None of the values below was calculated or measured; each is a machine-learned estimate of what the named method would yield. Some random noise has been added.

For a system consisting of Sc at a site normally held by Si in the first coordination shell of Re occupying one Ge site in SiGe (F-43m), the estimated HSE06 neutral-pair binding energy (positive when the pair is more stable than its separate neutral parts) is 1.44 eV.
For reference, the estimated HSE06 pair binding energy (energy of the isolated neutral defects minus that of the neutral pair) for S at a site normally held by Ge as a nearest neighbour of Be at a site normally held by Si in SiGe, ordered as zinc blende (the real alloy is random) is about 2.8 eV.
Q: What is the estimated HSE06 pair dissociation energy (energy needed to split the neutral pair into isolated neutral defects) for the Cl-on-Ge substitution in the first coordination shell of W at a site normally held by Ge in Ge? A: 1.9 eV.
We report the estimated HSE06 pair binding energy (energy of the isolated neutral defects minus that of the neutral pair) for one Ca atom in place of a host Ge atom with substitutional Fe on the Si site as its nearest neighbour in SiGe (F-43m) as 1.5 eV.
Going by estimated HSE06, the neutral-interstitial binding energy for the complex formed when the N_i defect joins the vacancy-dopant cluster GaV in silicon should be 4.49 eV.
In this work, the binding energy (neutral pair relative to its separate neutral parts, positive if bound) for vanadium substituting for Ge paired with substitutional Se at nearest-neighbour distance in germanium at the estimated HSE06 level is 1.71 eV.
In estimated HSE06, the sequential binding energy (energy with which the preformed neutral cluster holds one further neutral interstitial) associated with the O_i defect held at a vacancy decorated with two As on adjacent substitutional sites in Si is 2.9 eV.
For Nb substituting for Ge with the Ge monovacancy as its nearest neighbour in SiGe, ordered as zinc blende (the real alloy is random) (remark: all defects neutral), the estimated HSE06 defect-pair binding energy is about 2.60 eV.
For the binding energy of the added interstitial of interstitial Mo held at a vacant site bordered by three Be in substitutional positions in germanium (remark: all defects neutral), estimated HSE06 yields 2.3 eV.
In the estimated HSE06 description of H at an interstitial site attached to a vacancy whose nearest neighbours include four Te in germanium (remark: all defects neutral), the interstitial-to-cluster binding energy is 1.0 eV.
Within the estimated HSE06 approximation, the pair binding energy (neutral charge states, negative if unbound) for Co substituting for Si immediately neighbouring a single vanadium atom replacing Si in SiGe (F-43m) takes the value 1.3 eV.
The short answer is that the estimated HSE06 binding energy (energy released when two neutral defects form a neutral pair) for Nb at an interstitial site taken up by a vacant lattice site in Ge is 2.95 eV.
What does estimated HSE06 give for the pair stabilization energy (energy saved by combining two neutral defects into a neutral complex) of the Si vacancy in SiGe (F-43m) after capturing interstitial Sc? 2.9 eV.
The estimated HSE06 functional places the defect-pair binding energy (all species neutral, positive for attraction) for the Ni interstitial and the Ag interstitial in adjacent positions in the Si (Fd-3m) lattice at 0.78 eV.
